Machine-learning estimates, not calculations

ML-HSE run on wurtzite gallium(III) nitride, complex formed by Ag incorporated on the Ga sublattice and Cd incorporated on the Ga sublattice finished: binding energy (positive if they attract) (Ag_Ga(-1) + Cd_Ga(-1) → Ag_Ga–Cd_Ga(-2)) = -0.23 eV
ML-predicted HSE run on CuAu-I ordered In0.5Ga0.5As (P-4m2, No. 115), complex formed by C incorporated on the As sublattice and interstitial Cr, ordered alloy finished: binding energy (positive if they attract) (C_As(-1) + Cr_i(+2) → C_As–Cr_i(+1)) = 0.88 eV
ML-HSE run on HfO2 (Pca21), Sr on Hf's site next to Te on O's site finished: binding energy (positive if they attract) (Fermi level at mid-gap) = 0.53 eV
ML-estimated HSE run on sapphire (aluminium oxide), complex formed by C incorporated on the Al sublattice and Lu incorporated on the Al sublattice finished: binding energy (positive if they attract) (Fermi level at mid-gap) = 0.52 eV
estimated HSE run on cubic boron arsenide, complex formed by C incorporated on the B sublattice and Nb incorporated on the B sublattice finished: binding energy (positive if they attract) (C_B(-1) + Nb_B(0) → C_B–Nb_B(-1)) = 0.65 eV
ML-estimated HSE run on bixbyite indium sesquioxide, complex formed by Li incorporated on the In sublattice and the In self-interstitial finished: binding energy (positive if they attract) (between neutral defects) = 7.2 eV
ML-estimated HSE run on wurtzite ZnO (P63mc), interstitial C next to interstitial K finished: binding energy (positive if they attract) (Fermi level at the valence band's top) = -0.77 eV
surrogate HSE run on hexagonal La2O3 (P-3m1), Ba on La's site next to interstitial Cr finished: binding energy (positive if they attract) (Ba_La(-1) + Cr_i(-1) → Ba_La–Cr_i(-2)) = 0.07 eV
estimated HSE run on zinc-blende gallium(III) phosphide, complex formed by N incorporated on the P sublattice and Sb incorporated on the Ga sublattice finished: binding energy (positive if they attract) (N_P(0) + Sb_Ga(0) → N_P–Sb_Ga(0)) = 0.73 eV
ML-HSE run on 4H-silicon carbide, complex formed by B incorporated on the C sublattice and interstitial Ni finished: binding energy (positive if they attract) (B_C(-1) + Ni_i(0) → B_C–Ni_i(-1)) = 0.47 eV
ML-predicted HSE run on cubic boron nitride, complex formed by K incorporated on the B sublattice and a B-site vacancy finished: binding energy (positive if they attract) (K_B(+1) + v_B(0) → K_B–v_B(+1)) = 4.16 eV
surrogate HSE run on monoclinic ZrO2 (P21/c), interstitial Cu next to interstitial Na finished: binding energy (positive if they attract) (Cu_i(+2) + Na_i(+1) → Cu_i–Na_i(+3)) = -0.21 eV
ML-estimated HSE run on rhombohedral lanthanum aluminum oxide (R-3c, No. 167), complex formed by C incorporated on the La sublattice and Ga incorporated on the Al sublattice finished: binding energy (positive if they attract) (C_La(+3) + Ga_Al(0) → C_La–Ga_Al(+3)) = 0.19 eV
ML-HSE run on quartz (silicon dioxide) (P3221, No. 154), complex formed by C incorporated on the Si sublattice and Ga incorporated on the O sublattice finished: binding energy (positive if they attract) (C_Si(-2) + Ga_O(-1) → C_Si–Ga_O(-3)) = 2.12 eV
surrogate HSE run on Cu2O (Pn-3m), As on Cu's site next to a vacancy of Cu finished: binding energy (positive if they attract) (As_Cu(+2) + v_Cu(-1) → As_Cu–v_Cu(+1)) = 1.38 eV
surrogate HSE run on InGaZnO4 (P2/m), Mg on Ga's site next to Sr on In's site, an ordered alloy finished: binding energy (positive if they attract) (Mg_Ga(-1) + Sr_In(0) → Mg_Ga–Sr_In(-1)) = 0.13 eV